Hg0.5Mg0.5S0.5Te0.5/InP0.5Sb0.5 on GaSb(001) by ML-HSE06 + spin-orbit coupling => estimated band gap E_g of InP0.5Sb0.5 0.514 eV